Estimated by a model fitted to DFT

| compound | method | remark | work per unit area to separate the interface into two free surfaces [J/m²] |
|---|---|---|---|
| P63/mcm Ta5N6(0001) on P63mc AlN(10-10) | surrogate r²SCAN+rVV10 | this method failed a lab check: work of separation | 2.5 |
| Fm-3m NiSi2(111) on P-31m CdAs2O6(10-11) | surrogate r²SCAN+rVV10 | this method failed a lab check: work of separation | 2.02 |
| hexagonal Zr (10-11) deposited on MAX-phase Ti2AlN (0001) | surrogate r²SCAN+rVV10 | - | 3.89 |
| cubic ScSb (100) deposited on orthorhombic Sr2Sn (001) | surrogate r²SCAN+rVV10 | this method failed a lab check: work of separation | 0.87 |